Estimated by a model fitted to DFT

interface between Tl (0001) and TiAl-ended antiperovskite-structured Ti3AlC (111) by ML-r2SCAN+rVV10 (remark: this method has passed no lab check, and failed one on pairs that react) -> ideal work of separation (W_sep) 1.98 J/m²
Fm-3m Li2O(111) on P63mc CdSe(0001)A by ML-r2SCAN+rVV10 -> separation work 0.46 J/m²
film of cubic Li2S (111) on InSe (0001) [P6_3/mmc] by ML-r2SCAN+rVV10 -> separation work 0.33 J/m²
film of anti-ThCr2Si2-type Gd2BiO2 (001) on MgCu2-type YPt2 (100) by ML-r2SCAN+rVV10 -> separation work 2.93 J/m²
interface between Na (110) and anti-CdI2-structured Nb2C (0001) by ML-r2SCAN+rVV10 (remark: this method has passed no lab check, and failed one on pairs that react) -> ideal work of separation (W_sep) 1.41 J/m²
Mo(110) on Pd2Si(0001) (Fe2P structure) by ML-r2SCAN+rVV10 (remark: this method has passed no lab check, and failed one on pairs that react) -> ideal work of separation (W_sep) 3.87 J/m²
film of tetragonal Nb5Si3 (100) on face-centered cubic Pt (100) by ML-r2SCAN+rVV10 -> separation work 5.67 J/m²
film of monoclinic BaBiO3 (10-1) on orthorhombic Zn2SnO4 (010) [spinel (110)] by ML-r2SCAN+rVV10 -> separation work 1.64 J/m²
Fm-3m Al(100) on Fm-3m AcH2(111) by ML-r2SCAN+rVV10 -> separation work 1.37 J/m²
film of orthorhombic GdAlO3 (100) on rhombohedral Sr3P2O8 (01-12) by ML-r2SCAN+rVV10 -> separation work 1.85 J/m²
film of orthorhombic Ru5Si3 (010) on monoclinic Ga2Se3 (010) by ML-r2SCAN+rVV10 (remark: this method failed a lab check: work of separation) -> separation work 2.28 J/m²
film of orthorhombic Nb2C (100) on orthorhombic MgSiN2 (010) by ML-r2SCAN+rVV10 (remark: this method failed a lab check: work of separation) -> separation work 2.41 J/m²
film of rhombohedral Pt3Te4 (0001) on rhombohedral Ni3Se2 (10-11) by ML-r2SCAN+rVV10 -> separation work 0.66 J/m²
Rh(111) on Mo2B(101) (CuAl2 structure) by ML-r2SCAN+rVV10 (remark: this method has passed no lab check, and failed one on pairs that react) -> ideal work of separation (W_sep) 5.14 J/m²
film of tetragonal PbF4 (001) on β-CdUO4 (010) by ML-r2SCAN+rVV10 -> separation work 0.47 J/m²
film of hexagonal Co (10-10) on tetragonal Fe2B (101) by ML-r2SCAN+rVV10 -> separation work 4.7 J/m²